Machine-learning estimates for possibly hypothetical materials (not simulated directly)

Calculations on the (120) surface of sodium zirconium oxide Na3ZrO4 (#31) with ML-r2SCAN+U+rVV10 yield a surface formation energy of 0.57 J/m2.
Calculations on the (001) surface of Na4BaH4Se (#11) with ML-r2SCAN+rVV10 yield an E_vac − E_VBM of 4.02 eV.
With ML-r²SCAN, we obtain for CdSi2Se4 (Fd-3m) (remark: without LO-TO splitting) a highest phonon wavenumber at q = 0 (without LO–TO splitting) of 385 cm⁻¹.
Calculations on the Ca-Co-Tc compound Ca18CoTc (#156) with ML-r²SCAN yield a bulk modulus B_0 of 18.3 GPa.